Neural-network predictions for known or invented materials.

monoclinic Bi4NaK3Cl16 (C2/c)
functional: ML-HSE06 hybrid DFT
estimated energy band gap: 4.38 eV

SrHg2Cd2O4(OH)F (C2/m)
functional: ML-HSE06 hybrid DFT
estimated energy band gap: 2.52 eV

monoclinic CrBF5 (C2/c)
functional: ML-HSE06 hybrid DFT
estimated energy band gap: 4.36 eV

tetragonal TiBeN2 (P-4m2)
functional: ML-HSE06 hybrid DFT
estimated energy band gap: 3.08 eV

monoclinic Ti2PbO5 (C2/m)
functional: ML-evGW0
estimated energy band gap: 3.93 eV

tetragonal AlSb2As (I-42d)
functional: ML-HSE06 hybrid DFT
estimated energy band gap: 0.88 eV

SrScCoO4 (Aem2)
functional: ML-HSE06 hybrid DFT
estimated energy band gap: 3.23 eV

monoclinic Pd6Bi2In4Ca3 (Cm)
functional: ML-HSE06 hybrid DFT
estimated energy band gap: 0.00 eV

orthorhombic PdCa2SrO5 (Immm)
functional: ML-HSE06 hybrid DFT
estimated energy band gap: 1.12 eV

tetragonal AlMnTi10Ca2O19 (I-4m2)
functional: ML-HSE06 hybrid DFT
estimated energy band gap: 0.91 eV

orthorhombic CoK2O2 (Cmc21)
functional: ML-QSGW
estimated energy band gap: 5.05 eV

VFeSb3Se8 (Cm)
functional: ML-HSE06 hybrid DFT
estimated energy band gap: 0.73 eV

Ca7MgZn8O16 (P1)
functional: ML-HSE06 hybrid DFT
estimated energy band gap: 3.59 eV

Ca4GeTe5 (R-3m)
functional: ML-HSE06 hybrid DFT
estimated energy band gap: 2.13 eV

rhombohedral NbNaO3 (R3c)
functional: ML-QSGW
estimated energy band gap: 5.97 eV

orthorhombic Ag9Mg3Y2 (C222)
functional: ML-HSE06 hybrid DFT
estimated energy band gap: 0.00 eV

trigonal Cd2Sr2P3 (P-31c)
functional: ML-HSE06 hybrid DFT
estimated energy band gap: 1.09 eV

Na2Pb3US6 (C2/m)
functional: ML-HSE06 hybrid DFT
estimated energy band gap: 2.42 eV

cubic Ba9Si3BAs6N5 (Ia-3)
functional: ML-DD-r2SCANH
estimated energy band gap: 1.67 eV

triclinic Ge9Au13Cl2CuN3 (P-1)
functional: ML-HSE06 hybrid DFT
estimated energy band gap: 0.00 eV

orthorhombic AlRb3Sb2 (Ibam)
functional: ML-HSE06 hybrid DFT
estimated energy band gap: 1.26 eV

Ca2Sc4CdPb2O13 (R-3)
functional: ML-HSE06 hybrid DFT
estimated energy band gap: 3.58 eV

monoclinic RuLi4SbO6 (C2)
functional: ML-HSE06 hybrid DFT
estimated energy band gap: 2.29 eV

monoclinic Sc6MnPb4S14 (P21/c)
functional: ML-HSE06 hybrid DFT
estimated energy band gap: 2.25 eV